{"formula": "BiAl0.25Sc0.75O3/SrHf0.5Ge0.5O3 heterojunction, strained to LSAT (001)", "xc": "an ML model of a dielectric-dependent hybrid+SOC", "remark": "this method failed a lab check", "band offset VBM(BiAl0.25Sc0.75O3) − VBM(SrHf0.5Ge0.5O3) [eV]": 1.54}
{"formula": "LaScGaSi3Rh4", "sg": "P4/nmm", "case": "Ga and Si on each other's sites, charge: 0", "xc": "ML-r2SCAN", "antisite pair formation energy (nearby sites) [eV]": 0.12}
{"formula": "MgAu deposited on InGaAs2(001)", "xc": "ML-r2SCAN with HSE06 band edges", "remark": "this method failed a lab check", "n-SBH [eV]": -0.12}
{"formula": "In0.8125Al0.1875P/In0.3125Ga0.6875As0.6875P0.3125 on InP(001)", "xc": "ML-HSE06+SOC", "remark": "this method failed a lab check", "band offset VBM(In0.8125Al0.1875P) − VBM(In0.3125Ga0.6875As0.6875P0.3125) [eV]": -0.50}
{"formula": "Ca7Si3O2", "sg": "Cmmm", "xc": "ML-HSE06", "predicted E_gap [eV]": 0.00}
{"formula": "amorphous Si0.54Ge0.27Ca0.19Ox", "xc": "ML-r2SCAN with HSE06's shift", "remark": "a learned potential made the glass; this method failed a lab check", "predicted Tauc band gap [eV]": 5.55}
{"formula": "CoNpCl6", "sg": "C2/m", "xc": "ML-r2SCAN+U+rVV10", "effective mass of electrons [m_e]": 12.3}
{"formula": "Ni6ZnSb", "sg": "P-6m2", "xc": "ML-r2SCAN", "incompressibility [GPa]": 190}
{"formula": "PaFe2In", "sg": "Fm-3m", "xc": "ML-r2SCAN", "shear modulus of elasticity [GPa]": 42.5}
{"formula": "Sc2V3Co2O10", "sg": "P-1", "xc": "ML-r2SCAN+U and HSE06", "optical dielectric constant": 5.10}
{"formula": "AgCrTiSe4", "sg": "P-4m2", "xc": "ML-HSE06", "optical dielectric constant": 12.2}
{"formula": "Si0.21875Ge0.78125/In0.375Al0.625As0.5P0.5 on GaAs0.9375Sb0.0625(001)", "xc": "ML-HSE06+SOC", "remark": "this method failed a lab check", "band offset VBM(Si0.21875Ge0.78125) − VBM(In0.375Al0.625As0.5P0.5) [eV]": 0.96}
{"formula": "Na3BN2", "sg": "P21/c", "case": "N vacancy, in the growth that favours it most", "xc": "ML-r2SCAN with HSE06 band edges", "remark": "further charges may be stable", "midgap formation energy [eV]": 0.45}
{"formula": "Cs3Mn2TlMoAu2Br15", "sg": "C222", "xc": "ML-r2SCAN+U+rVV10", "effective mass of electrons [m_e]": 1.51}
{"formula": "Y2MgIn16Ni2", "sg": "Pmn21", "xc": "ML-r2SCAN", "free-carrier plasma frequency [eV]": 4.04}
{"formula": "ordered Ga0.5Al0.5As", "sg": "R3m", "case": "oxygen substitutional on arsenic (O_As)", "xc": "ML-HSE06", "remark": "further charges may be stable", "transition level ε(−1/0) measured from the VBM [eV]": 1.08}
{"formula": "Cu2Mo2Te5", "sg": "P312", "xc": "ML-r2SCAN+rVV10", "predicted E_gap [eV]": 0.00}
{"formula": "C26H20N6", "sg": "P-4b2", "case": "(100) surface", "xc": "ML-r2SCAN+rVV10", "E_surf [J/m²]": 0.14}
{"formula": "HgZnAsBr", "sg": "Pmma", "xc": "ML-HSE06", "predicted E_gap [eV]": 2.25}
{"formula": "V4Mg5", "sg": "I4/mmm", "case": "magnesium vacancy migration, path: the easiest", "xc": "ML-r2SCAN on a learned potential's paths", "migration barrier [eV]": 0.40}
{"formula": "a-SiO2/Mo3Sc interface", "xc": "ML-r2SCAN", "remark": "a learned potential made the glass; this method failed a lab check", "EWF [eV]": 3.54}
{"formula": "amorphous C75Ca25 oxynitride with 55% N", "xc": "ML-r2SCAN with HSE06's shift", "remark": "a learned potential made the glass; this method failed a lab check", "predicted Tauc band gap [eV]": 4.38}
{"formula": "film of ilmenite-type CaSnO3(10-14) on tetragonal CdSiAs2(110)", "xc": "ML-r2SCAN+rVV10 with HSE06 band edges", "band offset VBM(CaSnO3) − VBM(CdSiAs2) [eV]": -3.25}
{"formula": "SrAl6Zn6Au2", "sg": "I4/mmm", "case": "(103) slab", "xc": "ML-r2SCAN", "E_surf [J/m²]": 0.94}